Estimated by a model fitted to DFT

estimated r²SCAN+rVV10 gives Fm-3m CoSi2(111) on Pm-3m YPd3(111) a work per unit area to separate the interface into two free surfaces of 3.1 J m-2.
estimated r²SCAN+rVV10 gives P42/mnm IrO2(100) on I4/mmm In(001) a work per unit area to separate the interface into two free surfaces of 2.4 J m-2.
estimated r²SCAN+rVV10 predicts that Al3Sc(111) on PbWO4(001) (scheelite structure) (remark: this method failed a lab check: a work of adhesion's change between two substrates) has a reversible work per unit area to separate the interface into two free surfaces of 1.1 J m-2.
estimated r²SCAN+rVV10 predicts that P42/mnm MoO2(101) on P63/mmc Ta2GaC(0001) has a work per unit area to separate the interface into two free surfaces of 3.8 J m-2.
estimated r²SCAN+rVV10 predicts that Pbcn FeAl3Si2(001) on P42/mnm CrO2(110) has a work per unit area to separate the interface into two free surfaces of 3.5 J m-2.
estimated r²SCAN+rVV10 gives Fm-3m Co2MnGe(110) on P63/mmc Hf2S(10-10) a work per unit area to separate the interface into two free surfaces of 2.8 J m-2.
estimated r²SCAN+rVV10 gives R-3m KLaTe2(01-12) on P63mc CdSe(10-10) a work per unit area to separate the interface into two free surfaces of 0.3 J m-2.
estimated r²SCAN+rVV10 predicts that R-3c NaNO3(10-14) on Pnma NdBO3(100) has a work per unit area to separate the interface into two free surfaces of 0.9 J m-2.